Within ML-r2SCAN shifted to the HSE06 gap, Zn₆Cr₃As₇O₂₄ (space group P1, no. 1) is found to have an optical constant n at 589 nm of 1.96.